Compound  Symmetry  System  Theory  Remark  Result
Zr(0001)/NaTaO3(010) (orthorhombic perovskite structure) stack  -  -  ML-r2SCAN+rVV10  this method failed a lab check  ideal work of separation 1.38 J m⁻²
Sr2Ge6Ir  C2/m, no. 12  -  ML-r2SCAN+rVV10  -  plasma frequency 3.35 eV
Mg7CuCd8Te8Se8  P1, no. 1  -  ML-r2SCAN meta-GGA  -  r2SCAN high-frequency relative permittivity 6.78
PbVO3  R-3, no. 148  hydrogen dopant on a vanadium site  ML-r2SCAN with HSE06 band edges  further charges may be stable  (−1/0) acceptor level above the valence band 0.81 eV